Estimates for ideal, clean interfaces

the hexagonal Ti2AlC(0001)/orthorhombic VB(010) interface was studied in surrogate r2SCAN+rVV10, where its W_sep equals 5.37 J/m².
Within surrogate r2SCAN+rVV10, PbF2(110) (fluorite structure) covered by Au(001) (remark: this method failed a lab check: a work of adhesion's change between two substrates) is found to have a W_sep of 0.57 J/m².